Machine-learning estimates, not calculations

At the surrogate r2SCAN+rVV10 level, the LaCu2(0001)/Ir3Si(001) interface shows a work of separation per unit area of 3.87 J m⁻². At the surrogate r2SCAN+rVV10 level, the Mg2Si(110)/Sb2S3(100) interface shows a work of separation per unit area of 0.87 J m⁻². According to surrogate r2SCAN+rVV10, Pm-3m LaZn(100) on Pm-3n W(111) has a work of separation per unit area of 4.08 J m⁻². At the surrogate r2SCAN+rVV10 level, the TaAs(001)/BaMg2Bi2(10-11) interface (remark: this method failed a lab check: work of separation) shows a work of separation per unit area of 1.63 J m⁻². According to surrogate r2SCAN+rVV10, Im-3m Nb(111) on Pm-3m NbRh3(111) has a work of separation per unit area of 4.34 J m⁻². At the surrogate r2SCAN+rVV10 level, the YSi(010)/Te2O5(001) interface (remark: this method failed a lab check: work of separation) shows a work of separation per unit area of 2.65 J m⁻². At the surrogate r2SCAN+rVV10 level, Pm-3m RuAl(111) on P63/mmc SrCuAs(11-20) (remark: this method failed a lab check: work of separation) shows a work of separation per unit area of 2.88 J m⁻². According to surrogate r2SCAN+rVV10, Pt(111) deposited on WB(110) (remark: this method has passed no lab check, and failed one on pairs that react) has an interface separation energy of 4.26 J m⁻². According to surrogate r2SCAN+rVV10, the MoSe2(0001)/BiTaO4(010) interface has a work of separation per unit area of 0.27 J m⁻². According to surrogate r2SCAN+rVV10, the NbB(001)/ThS2(100) interface (remark: this method failed a lab check: work of separation) has a work of separation per unit area of 1.48 J m⁻². At the surrogate r2SCAN+rVV10 level, the Pt3Si(10-1)/Cr5B3(101) interface shows a work of separation per unit area of 4.32 J m⁻². At the surrogate r2SCAN+rVV10 level, the AlTi4N3(0001)/CsGeI3(11-20) interface (remark: this method failed a lab check: work of separation) shows a work of separation per unit area of 1.92 J m⁻². According to surrogate r2SCAN+rVV10, P6422 TaSi2(0001) on Pm-3m BaSnO3(100) (remark: this method failed a lab check: work of separation) has a work of separation per unit area of 2.09 J m⁻². According to surrogate r2SCAN+rVV10, Rh(001) deposited on N-terminated Ta2N(−12−11) (remark: this method has passed no lab check, and failed one on pairs that react) has an interface separation energy of 4.87 J m⁻². At the surrogate r2SCAN+rVV10 level, P4/mmm MnAl(001) on Fm-3m Pb(100) shows a work of separation per unit area of 1.73 J m⁻². According to surrogate r2SCAN+rVV10, Pb(001) deposited on rutile-type GeO2(101) (remark: this method failed a lab check: a work of adhesion's change between two substrates) has an interface separation energy of 0.7 J m⁻². According to surrogate r2SCAN+rVV10, the HfSiO4(101)/Sr2Nb2O7(010) interface has a work of separation per unit area of 1.22 J m⁻². According to surrogate r2SCAN+rVV10, Cu(111) deposited on Ta2C(01−11) (remark: this method has passed no lab check, and failed one on pairs that react) has an interface separation energy of 3.34 J m⁻². According to surrogate r2SCAN+rVV10, I4/mcm Zr2Ni(110) on Pm-3m RbCaF3(100) (remark: this method failed a lab check: work of separation) has a work of separation per unit area of 1.26 J m⁻². According to surrogate r2SCAN+rVV10, the CoPt(101)/GaF3(01-12) interface (remark: this method failed a lab check: work of separation) has a work of separation per unit area of 0.52 J m⁻². According to surrogate r2SCAN+rVV10, P63/mmc Cd(0001) on Fm-3m Na2Se(110) (remark: this method failed a lab check: work of separation) has a work of separation per unit area of 0.49 J m⁻². At the surrogate r2SCAN+rVV10 level, the TiO(201)/TlBr(110) interface (remark: this method failed a lab check: work of separation) shows a work of separation per unit area of 0.9 J m⁻². At the surrogate r2SCAN+rVV10 level, the MoC(10-10)/AgScO2(01-12) interface (remark: this method failed a lab check: work of separation) shows a work of separation per unit area of 1.49 J m⁻². At the surrogate r2SCAN+rVV10 level, P-3m1 MgI2(0001) on P-31m PbSb2O6(10-11) shows a work of separation per unit area of 0.25 J m⁻².